Surrogate-model predictions

| formula | theory | remark | work of separation [J/m²] |
|---|---|---|---|
| Pna21 CdP2(010) on F-43m ZnS(110) | estimated r2SCAN+rVV10 | - | 0.5 |
| P6/mmm LaZn5(0001) on C2/c ZnSiO3(100) | estimated r2SCAN+rVV10 | this method failed a lab check: work of separation | 2.3 |
| Ru(101̄0) grown on NbSe₂(0001) | estimated r2SCAN+rVV10 | - | 2.2 |
| Ag(001)/LaAlO₃(101̄4) | estimated r2SCAN+rVV10 | this method failed a lab check: a work of adhesion's change between two substrates | 0.8 |
| Pd₄S(100) grown on tetragonal BaTiO₃(110) | estimated r2SCAN+rVV10 | this method failed a lab check: work of separation | 1.2 |
| hexagonal La(0001) grown on Al₂TiO₅(010) | estimated r2SCAN+rVV10 | this method failed a lab check: work of separation | 1.6 |
| VB(010) grown on MnAs(101̄1) | estimated r2SCAN+rVV10 | - | 3.5 |
| WC(101̄0) grown on Nd₂O₃(0001) | estimated r2SCAN+rVV10 | this method failed a lab check: work of separation | 1.6 |
| P63/m Nb3Se4(11-20) on Cmcm TiSi2(010) | estimated r2SCAN+rVV10 | - | 1.9 |
| Nb₃Al₂C(100) grown on monoclinic BiVO₄(010) | estimated r2SCAN+rVV10 | this method failed a lab check: work of separation | 2.4 |
| Sn(100) grown on Ti₅Si₄(101) | estimated r2SCAN+rVV10 | - | 2.2 |
| Fd-3m YRh2(110) on F-43m ErAuSn(110) | estimated r2SCAN+rVV10 | this method failed a lab check: work of separation | 3.1 |
| Fm-3m Na2O(111) on Cmc21 K2Se3(110) | estimated r2SCAN+rVV10 | - | 0.3 |
| BaPd(010) grown on LaPd₃(100) | estimated r2SCAN+rVV10 | - | 1.8 |
| InTe(111) grown on VNi₃(101) | estimated r2SCAN+rVV10 | - | 2.7 |
| V₃Si(110) grown on Ac(110) | estimated r2SCAN+rVV10 | - | 2.7 |